Surrogate-model predictions

HfSi2(010) on top of cubic C(110) by ML-r2SCAN+rVV10 (remark: this method failed a lab check: work of separation) => work of separation W_sep 4.48 J/m2
NbAu2(11-20) on top of Li2Te(111) by ML-r2SCAN+rVV10 (remark: this method failed a lab check: work of separation) => work of separation W_sep 1.06 J/m2